Properties predicted by machine learning for possibly hypothetical materials (not first-principles results)

Within ML-r2SCAN+rVV10, amorphous Si43B42P15 oxide (remark: a learned potential made the glass) is found to have an elastic modulus (E) of 44.5 GPa.
amorphous Ge53As13Sb13Se21 was studied in ML-r2SCAN+rVV10 (remark: a learned potential made the glass), where its elastic modulus (E) equals 45.8 GPa.
Within ML-r2SCAN+rVV10, amorphous SiO₂–La₂O₃–SrO (71.8 mol% SiO₂, 10.5 mol% La₂O₃, 17.7 mol% SrO) (remark: a learned potential made the glass) is found to have an elastic modulus (E) of 68 GPa.
amorphous Si43B29Al16Zr12 oxide was studied in ML-r2SCAN+rVV10 (remark: a learned potential made the glass), where its elastic modulus (E) equals 60 GPa.
amorphous B56Te44 oxide was studied in ML-r2SCAN+rVV10 (remark: a learned potential made the glass), where its elastic modulus (E) equals 44.5 GPa.
Within ML-r²SCAN, amorphous Fe51Co23Ta19W7 (remark: a learned potential made the glass; the modulus is about 15% above a fully relaxed glass's) is found to have an elastic modulus (E) of 161 GPa.
Within ML-r2SCAN+rVV10, amorphous Ta₂O₅–TiO₂–Ga₂O₃–Nb₂O₅ (61.7 mol% Ta₂O₅, 26.1 mol% TiO₂, 7.8 mol% Ga₂O₃, 4.3 mol% Nb₂O₅) (remark: a learned potential made the glass) is found to have an elastic modulus (E) of 92 GPa.
Within ML-r2SCAN+rVV10, Ag₆₆Zr₃₄ glass (at.%) (remark: a learned potential made the glass) is found to have an elastic modulus (E) of 70 GPa.